| Compound | Symmetry | Theory | Atomisation energy per atom [eV per atom] |
|---|---|---|---|
| Mn4GaGe3 | R3 | ML-r²SCAN | 3.49 |
| La2Hf6Sn5Ir3Pt2 | Pm, No. 6 | ML-r²SCAN | 6.23 |
| Hf47NiGaGe47 | Pm, No. 6 | ML-r²SCAN | 5.82 |
| Sm3RuGa3 | C2/m, No. 12 | ML-r2SCAN+rVV10 | 4.78 |
| Mg6AgCo2 | P-3m1 | ML-r²SCAN | 2.44 |
| NaAgBr2 | Cmcm, No. 63 | ML-r²SCAN | 2.74 |
| Ti11BN9 | Pca21, No. 29 | ML-r²SCAN | 6.57 |
| Cr4CuNi3Se10 | P-4m2, No. 115 | ML-r2SCAN+rVV10 | 3.94 |
| CrSb2 | I4/mmm, No. 139 | ML-r²SCAN | 2.80 |
| SrMg2InN | P4/mmm, No. 123 | ML-r2SCAN+rVV10 | 3.12 |
| Ca6Ti2Si8O23 | P-1 | ML-r2SCAN+rVV10 | 6.47 |
| CaTeSn3 | Cmmm, No. 65 | ML-r²SCAN | 3.27 |
| K4Na3Si6Ge | Cc | ML-r²SCAN | 2.93 |
| Mo2Co13 | C2/m | ML-r²SCAN | 4.75 |
| BaFeCo2Pd2F12 | P21 | ML-r²SCAN | 4.27 |
| Sr2Ni3Ga5 | Ibam, No. 72 | ML-r²SCAN | 3.62 |
| Ca2Y | Fddd | ML-r²SCAN | 2.68 |
| Ca8PdPt5 | I-4, No. 82 | ML-r²SCAN | 4.33 |
| Ti47RuHfGe47 | Pm, No. 6 | ML-r²SCAN | 4.93 |
| PtSbAs2 | I-42d, No. 122 | ML-r²SCAN | 3.62 |
| CrTiN2 | Pmmn | ML-r²SCAN | 5.79 |
| ScGaSiO5 | P21/c, No. 14 | ML-r²SCAN | 6.17 |
| K2CuPb3I9 | C2/m, No. 12 | ML-r2SCAN+rVV10 | 2.73 |
| V2Sn3GeS13 | P-6m2, No. 187 | ML-r²SCAN | 3.76 |
| Ca2ThTe4 | Cmmm, No. 65 | ML-r²SCAN | 4.40 |
| Ta12Ge3Bi | Pmmm, No. 47 | ML-r²SCAN | 7.00 |
| Sc3BeS4 | R-3m, No. 166 | ML-r²SCAN | 5.27 |
| Ta18Mn4Sn10Rh | P3, No. 143 | ML-r²SCAN | 5.99 |
| Ag2Ge3BeAl2Te8 | P-4 | ML-r2SCAN+rVV10 | 3.34 |
| Ba2Mo2O5 | I4/mmm, No. 139 | ML-r²SCAN | 5.71 |
| NbRhLa | Cmcm, No. 63 | ML-r²SCAN | 5.69 |
| Zr2RhGa6 | Pbam, No. 55 | ML-r²SCAN | 4.38 |